Properties predicted by machine learning for possibly hypothetical materials (not first-principles results).

1. Pd2Zn (space group Pnma): ML-r2SCAN, quasi-harmonic to first order direction-averaged linear expansion coefficient α$_{L}$(300 K) computed with the r2SCAN functional 13.6 ×10⁻⁶ K⁻¹
2. Al2 O5 Si1 (space group I4$_{1}$/amd): ML-r²SCAN orientation-averaged linear expansion coefficient α(300 K) 4.5 ×10⁻⁶ K⁻¹
3. Zn4InSn (space group F-43m): ML-r2SCAN, quasi-harmonic to first order direction-averaged linear expansion coefficient α$_{L}$(300 K) computed with the r2SCAN functional 26.9 ×10⁻⁶ K⁻¹
4. Ac1 N2 Zr1 (space group P4/mmm): ML-r2SCAN, quasi-harmonic to first order direction-averaged linear expansion coefficient α$_{L}$(300 K) computed with the r2SCAN functional 8.8 ×10⁻⁶ K⁻¹
5. Ba2Pt3O8 (space group R-3m): ML-r2SCAN, quasi-harmonic to first order direction-averaged linear expansion coefficient α$_{L}$(300 K) computed with the r2SCAN functional 4.8 ×10⁻⁶ K⁻¹
6. MnZn4In6Ge2Pd8 (space group I-4m2): ML-r2SCAN, quasi-harmonic to first order direction-averaged linear expansion coefficient α$_{L}$(300 K) computed with the r2SCAN functional 15.0 ×10⁻⁶ K⁻¹
7. In5Zr8N11 (space group P-3m1): ML-r2SCAN, quasi-harmonic to first order direction-averaged linear expansion coefficient α$_{L}$(300 K) computed with the r2SCAN functional 10.2 ×10⁻⁶ K⁻¹
8. Au1 Si4 (space group Pmmm): ML-r²SCAN orientation-averaged linear expansion coefficient α(300 K) 6.9 ×10⁻⁶ K⁻¹
9. Co1 Ge4 In3 Ni9 (space group P4/mmm): ML-r²SCAN orientation-averaged linear expansion coefficient α(300 K) 15.4 ×10⁻⁶ K⁻¹
10. Ag3 Al5 Y2 (space group Ibam): ML-r2SCAN, quasi-harmonic to first order direction-averaged linear expansion coefficient α$_{L}$(300 K) computed with the r2SCAN functional 13.1 ×10⁻⁶ K⁻¹
11. As3 S2 Te1 Y6 (space group C2/m): ML-r2SCAN, quasi-harmonic to first order direction-averaged linear expansion coefficient α$_{L}$(300 K) computed with the r2SCAN functional 10.9 ×10⁻⁶ K⁻¹
12. B4 Fe1 Zr1 (space group Cmmm): ML-r2SCAN, quasi-harmonic to first order direction-averaged linear expansion coefficient α$_{L}$(300 K) computed with the r2SCAN functional 5.9 ×10⁻⁶ K⁻¹
13. Pt3 Ta1 (space group Pm$\bar{3}$m): ML-r²SCAN orientation-averaged linear expansion coefficient α(300 K) 9.1 ×10⁻⁶ K⁻¹
14. ZnMnO2 (space group P-421m): ML-r2SCAN+U orientation-averaged linear expansion coefficient α(300 K) 3.8 ×10⁻⁶ K⁻¹
15. Bi1 Fe3 (space group P6$_{3}$/mmc): ML-r²SCAN orientation-averaged linear expansion coefficient α(300 K) 16.6 ×10⁻⁶ K⁻¹
16. La1 N1 Th1 (space group P4/nmm): ML-r2SCAN, quasi-harmonic to first order direction-averaged linear expansion coefficient α$_{L}$(300 K) computed with the r2SCAN functional 8.1 ×10⁻⁶ K⁻¹
17. Ga1 In7 Sb8 (space group P$\bar{1}$): ML-r2SCAN+rVV10 orientation-averaged linear expansion coefficient α(300 K) 5.9 ×10⁻⁶ K⁻¹
18. wurtzite-derived Mg$_{2}$PN$_{3}$: ML-r²SCAN orientation-averaged linear expansion coefficient α(300 K) 5.4 ×10⁻⁶ K⁻¹
19. SmMoO4Cl (space group C2/m): ML-r2SCAN, quasi-harmonic to first order direction-averaged linear expansion coefficient α$_{L}$(300 K) computed with the r2SCAN functional 7.5 ×10⁻⁶ K⁻¹
20. Be2GeO4 (space group Pnnm): ML-r2SCAN, quasi-harmonic to first order direction-averaged linear expansion coefficient α$_{L}$(300 K) computed with the r2SCAN functional 7.4 ×10⁻⁶ K⁻¹
21. Li1 Na1 O4 Sc2 (space group P6$_{3}$/mmc): ML-r2SCAN, quasi-harmonic to first order direction-averaged linear expansion coefficient α$_{L}$(300 K) computed with the r2SCAN functional 15.6 ×10⁻⁶ K⁻¹
22. Al1 Ba3 Zn3 (space group Cmcm): ML-r2SCAN, quasi-harmonic to first order direction-averaged linear expansion coefficient α$_{L}$(300 K) computed with the r2SCAN functional 20.8 ×10⁻⁶ K⁻¹
23. Ba2In2O5 (space group I422): ML-r2SCAN, quasi-harmonic to first order direction-averaged linear expansion coefficient α$_{L}$(300 K) computed with the r2SCAN functional 11.3 ×10⁻⁶ K⁻¹
24. Ga1 Ni1 Ta1 (space group Pnma): ML-r2SCAN, quasi-harmonic to first order direction-averaged linear expansion coefficient α$_{L}$(300 K) computed with the r2SCAN functional 8.3 ×10⁻⁶ K⁻¹
25. Cu2 Sc5 (space group Cmce): ML-r2SCAN, quasi-harmonic to first order direction-averaged linear expansion coefficient α$_{L}$(300 K) computed with the r2SCAN functional 11.4 ×10⁻⁶ K⁻¹
26. Ba2SiO4 (space group Pnma): ML-r2SCAN, quasi-harmonic to first order direction-averaged linear expansion coefficient α$_{L}$(300 K) computed with the r2SCAN functional 14.7 ×10⁻⁶ K⁻¹
27. Ni2RuBa (space group Fm-3m): ML-r²SCAN orientation-averaged linear expansion coefficient α(300 K) 13.9 ×10⁻⁶ K⁻¹
28. Y2ZrO5 (space group Cmc21): ML-r2SCAN, quasi-harmonic to first order direction-averaged linear expansion coefficient α$_{L}$(300 K) computed with the r2SCAN functional 4.3 ×10⁻⁶ K⁻¹
29. Nb1 O8 Pr2 Sb1 (space group C2): ML-r2SCAN, quasi-harmonic to first order direction-averaged linear expansion coefficient α$_{L}$(300 K) computed with the r2SCAN functional 10.3 ×10⁻⁶ K⁻¹
30. ZrFe4Ge2 (space group P42/mnm): ML-r2SCAN, quasi-harmonic to first order direction-averaged linear expansion coefficient α$_{L}$(300 K) computed with the r2SCAN functional 11.2 ×10⁻⁶ K⁻¹
31. As4 B2 Co9 (space group I$\bar{4}$2m): ML-r2SCAN, quasi-harmonic to first order direction-averaged linear expansion coefficient α$_{L}$(300 K) computed with the r2SCAN functional 11.3 ×10⁻⁶ K⁻¹
32. B1 Ge6 Rh6 Y1 (space group Pm$\bar{3}$m): ML-r2SCAN, quasi-harmonic to first order direction-averaged linear expansion coefficient α$_{L}$(300 K) computed with the r2SCAN functional 11.6 ×10⁻⁶ K⁻¹